{"formula": "Sb(0001) on MoO2(−101) (tugarinovite structure)", "xc": "ML-r²SCAN+rVV10", "remark": "this method failed a lab check", "interfacial work of separation [J/m²]": 0.33}